Surrogate-model predictions

cubic VTc (100) on top of monoclinic Ti8Se3 (20-1) by surrogate r2SCAN+rVV10 → work of separation W_sep 5.29 J/m2